Surrogate-model predictions

Calculations on Bi migration by the interstitial mechanism in ZnSe (F-43m) (zinc-blende, charge +3) with ML-predicted r²SCAN yield a migration barrier of 1.25 eV.
Calculations on a Cl atom occupying a P lattice site next to a Na atom occupying a Ga lattice site in zinc-blende gallium monophosphide (F-43m) with estimated HSE (remark: shallow levels aren't counted) yield an E(0/-) - E<sub>VBM</sub> of 2.1 eV.
With ML-estimated HSE, we obtain for Pd on Si's site next to interstitial Ni in diamond cubic Si (Fd-3m) (remark: shallow levels aren't counted) an E(+/0) - E<sub>VBM</sub> of 0.27 eV.
Calculations on a C interstitial defect next to a H interstitial defect in beta-gallium sesquioxide (C2/m) with surrogate HSE yield an E<sub>bind</sub> (positive = bound) for (C<sub>i</sub>-H<sub>i</sub>)<sup>2+</sup> from C<sub>i</sub><sup>+</sup> + H<sub>i</sub><sup>+</sup> of -0.19 eV.
With estimated HSE, we obtain for a Mn atom occupying a Ga lattice site next to a W atom occupying a Ga lattice site in alpha-gallium mononitride (remark: shallow levels aren't counted) an E(2+/+) - E<sub>VBM</sub> of 1.36 eV.
Calculations on a S atom occupying an O lattice site next to a H interstitial defect in c-diindium trioxide with ML-estimated HSE yield an E<sub>bind</sub> (positive = bound) for (S<sub>O</sub>-H<sub>i</sub>)<sup>+</sup> from S<sub>O</sub><sup>0</sup> + H<sub>i</sub><sup>+</sup> of 0.15 eV.
With ML-estimated HSE, we obtain for a Hf atom occupying an Y lattice site next to a Mg atom occupying an Y lattice site in cubic yttrium sesquioxide (remark: shallow levels aren't counted) an E(0/-) - E<sub>VBM</sub> of 5.4 eV.
With ML-estimated HSE, we obtain for Mg on Ti's site next to W on Ti's site in anatase TiO2 (I41/amd) an E<sub>bind</sub> (positive = bound) for (Mg<sub>Ti</sub>-W<sub>Ti</sub>)<sup>3+</sup> from Mg<sub>Ti</sub><sup>+</sup> + W<sub>Ti</sub><sup>2+</sup> of 0.01 eV.
Calculations on the I–vacancy pair moving on the N sublattice in WC-type tantalum(III) nitride (P-6m2) with ML-r²SCAN yield a migration barrier of 4.54 eV.
Calculations on a B atom occupying an In lattice site next to an I atom occupying a P lattice site in ZB indium monophosphide with estimated HSE (remark: shallow levels aren't counted) yield an E(2+/0) - E<sub>VBM</sub> of 1.13 eV.
With estimated HSE, we obtain for B on Si's site next to interstitial Fe in β-Si3N4 (P63/m) an E<sub>bind</sub> (positive = bound) for Fermi energy at the valence band edge of 2.08 eV.
With ML-predicted HSE, we obtain for a Cl atom occupying a Te lattice site next to a Zn atom occupying a Cd lattice site in zinc-blende cadmium(II) telluride an E<sub>bind</sub> (positive = bound) for (Cl<sub>Te</sub>-Zn<sub>Cd</sub>)<sup>+</sup> from Cl<sub>Te</sub><sup>+</sup> + Zn<sub>Cd</sub><sup>0</sup> of 0.06 eV.
Calculations on an In atom occupying a Zr lattice site next to a Si atom occupying a Zr lattice site in monoclinic zirconium(IV) oxide with ML-HSE (remark: shallow levels aren't counted) yield an E(2-/3-) - E<sub>VBM</sub> of 5.05 eV.
Calculations on a P atom occupying an O lattice site next to a Re atom occupying a Si lattice site in hafnium(IV) silicate (HfSiO<sub>4</sub>) (I4<sub>1</sub>/amd) with ML-HSE yield an E<sub>bind</sub> (positive = bound) for (P<sub>O</sub>-Re<sub>Si</sub>)<sup>-</sup> from P<sub>O</sub><sup>-</sup> + Re<sub>Si</sub><sup>0</sup> of 1.03 eV.
Calculations on Zr migration by the vacancy mechanism in Ag (Fm-3m) (fcc, on Ag's site, paired with a vacancy of Ag) with ML-estimated r²SCAN yield a migration barrier of 0.73 eV.
Calculations on S on Ge's site next to interstitial Cr in zinc-blende SiGe (F-43m) (an ordered alloy) with surrogate HSE yield an E<sub>bind</sub> (positive = bound) for Fermi energy at the conduction band edge of 1.26 eV.
With ML-estimated HSE, we obtain for interstitial Na next to interstitial O in 4H-SiC (P63mc) an E<sub>bind</sub> (positive = bound) for neutral defects of 0.73 eV.
Calculations on an In atom occupying a W lattice site next to a Ti atom occupying a W lattice site in 2H-tungsten(IV) selenide with ML-estimated HSE yield an E<sub>bind</sub> (positive = bound) for (In<sub>W</sub>-Ti<sub>W</sub>)<sup>2-</sup> from In<sub>W</sub><sup>-</sup> + Ti<sub>W</sub><sup>-</sup> of -0.24 eV.
Calculations on a Na atom occupying a Hf lattice site next to a S atom occupying an O lattice site in hafnium zirconate (HfZrO<sub>4</sub>) (Pc) (an ordered alloy) with surrogate HSE (remark: shallow levels aren't counted) yield an E<sub>CBM</sub> - E(+/-) of 3.28 eV.
With ML-estimated HSE, we obtain for a Cu atom occupying a Hf lattice site next to a Sr atom occupying a Hf lattice site in monoclinic hafnium(IV) oxide (P2<sub>1</sub>/c) (remark: shallow levels aren't counted) an E(+/0) - E<sub>VBM</sub> of 0.35 eV.
With ML-HSE, we obtain for C on Te's site next to F on Te's site in ZnTe (F-43m) (remark: shallow levels aren't counted) an E(-/3-) - E<sub>VBM</sub> of 2.01 eV.
With estimated r²SCAN, we obtain for S migration by the interstitial mechanism in LiTaO3 (R3c) (rhombohedral, charge -2) a migration barrier of 1.2 eV.
Calculations on S on N's site next to interstitial Li in wurtzite AlN (P63mc) with ML-HSE yield an E<sub>bind</sub> (positive = bound) for neutral defects of 1.13 eV.
Calculations on In migration by the interstitial mechanism in CaF2 (Fm-3m) (fluorite-type, charge +1) with ML-r²SCAN yield a migration barrier of 1.27 eV.